Machine-learning estimates, not calculations

When a pair made of As substituting for O and Mg substituting for Si in α-quartz SiO2 is calculated with ML-estimated HSE06, the complex binding energy for p-type limit, EF = Ev (> 0 is attractive) is 7.19 eV.

We ran ML-predicted HSE06 on a pair made of a substitutional Cl impurity and the Cl interstitial in diamond-cubic Ge and found that its complex binding energy for (Cl_Ge–Cl_i)²⁺ formed from Cl_Ge⁺ + Cl_i⁺ (> 0 is attractive) is 1.49 eV.

We ran ML-estimated HSE06 on vanadium hopping between interstitial positions in rutile SnO2 (charge state +2) and found that its migration barrier is 0.95 eV.

We ran ML-estimated HSE06 on a vacancy of Y next to interstitial vanadium (V, which isn't a vacancy) in cubic Y2O3 (Ia-3) and found that its complex binding energy for (V_Y–vanadium_i)²⁺ formed from V_Y⁻ + vanadium_i³⁺ (> 0 is attractive) is 3.43 eV.

When Br on O's site next to a vacancy of Hf in monoclinic HfO2 (P21/c) is calculated with ML-predicted HSE06, the complex binding energy for (Br_O–V_Hf)⁻ formed from Br_O⁺ + V_Hf²⁻ (> 0 is attractive) is 3.97 eV.

We ran surrogate r2SCAN on the Bi–vacancy pair moving on the Si sublattice in C54 TiSi2 and found that its migration barrier is 1.49 eV.

We ran estimated HSE06 on a pair made of Ca substituting for Al and In substituting for Al in α-Al2O3 and found that its complex binding energy for (Ca_Al–In_Al)⁰ formed from Ca_Al⁰ + In_Al⁰ (> 0 is attractive) is 0.15 eV.

When a pair made of Ba substituting for Zr and Lu substituting for Zr in monoclinic ZrO2 (P2_1/c) is calculated with ML-HSE06 (remark: shallow levels aren't counted), the (3-/-) charge transition level above the VBM is 1.89 eV.

When a pair made of O substituting for N and the Fe interstitial in wurtzite AlN (P6_3mc) is calculated with surrogate HSE06, the complex binding energy for (O_N–Fe_i)²⁺ formed from O_N⁺ + Fe_i⁺ (> 0 is attractive) is -0.69 eV.

We ran surrogate HSE06 on As on C's site next to a vacancy of Si in 3C-SiC (F-43m) (remark: shallow levels aren't counted) and found that its (0/+) charge transition level above the VBM is 0.47 eV.

When a pair made of B substituting for Zn and Cl substituting for Te in ZnTe (F-43m) is calculated with surrogate HSE06 (remark: shallow levels aren't counted), the (0/2+) charge transition level above the VBM is 1.3 eV.

When a pair made of La substituting for Zr and P substituting for Hf in ordered Hf0.5Zr0.5O2 (Pc) (alloy with ordered site occupancy) is calculated with estimated HSE06 (remark: shallow levels aren't counted), the (2-/0) charge transition level above the VBM is 4.47 eV.

When a pair made of Ga substituting for P and La substituting for In in zinc blende InP (F-43m) is calculated with ML-estimated HSE06, the complex binding energy for (Ga_P–La_In)⁰ formed from Ga_P⁰ + La_In⁰ (> 0 is attractive) is 0.19 eV.

When a pair made of Ca substituting for Si and the Cr interstitial in beta-Si3N4 is calculated with ML-estimated HSE06, the complex binding energy for neutral defects (> 0 is attractive) is 5.31 eV.

We ran ML-predicted HSE06 on a pair made of C substituting for O and N substituting for O in periclase (MgO) and found that its complex binding energy for (C_O–N_O)⁺ formed from C_O⁺ + N_O⁰ (> 0 is attractive) is 2.76 eV.

We ran surrogate HSE06 on a pair made of a substitutional As impurity and a substitutional B impurity in c-Si and found that its complex binding energy for (As_Si–B_Si)⁰ formed from As_Si⁺ + B_Si⁻ (> 0 is attractive) is 0.37 eV.

When a pair made of Be substituting for Si and Na substituting for Si in zinc blende Si0.5Ge0.5 (alloy with ordered site occupancy) is calculated with surrogate HSE06, the complex binding energy for neutral defects (> 0 is attractive) is 0.95 eV.

When Cl on S's site next to Na on Zn's site in zinc-blende ZnS (F-43m) is calculated with ML-predicted HSE06, the complex binding energy for (Cl_S–Na_Zn)⁰ formed from Cl_S⁺ + Na_Zn⁻ (> 0 is attractive) is 0.87 eV.

We ran ML-predicted HSE06 on a pair made of Fe substituting for Ga and K substituting for Ga in monoclinic Ga2O3 and found that its complex binding energy for (Fe_Ga–K_Ga)⁰ formed from Fe_Ga⁰ + K_Ga⁰ (> 0 is attractive) is 0.43 eV.

We ran surrogate HSE06 on a vacancy of N next to interstitial Be in wurtzite GaN (P63mc) (remark: shallow levels aren't counted) and found that its (+/3+) charge transition level above the VBM is 1.56 eV.

We ran ML-predicted r2SCAN on Mn migration by the interstitial mechanism in In2O3 (Ia-3) (bixbyite, charge +1) and found that its migration barrier is 0.75 eV.

When a pair made of Nb substituting for Mo and the Cr interstitial in molybdenite (MoS2) (P6_3/mmc) is calculated with estimated HSE06, the complex binding energy for neutral defects (> 0 is attractive) is 1.9 eV.

When Ru migration by the interstitial mechanism in BeO (P63mc) (wurtzite, charge +1) is calculated with estimated r2SCAN, the migration barrier is 1.21 eV.

When C hopping between interstitial positions in zinc blende GaAs (charge state -2) is calculated with estimated HSE06, the migration barrier is 1.28 eV.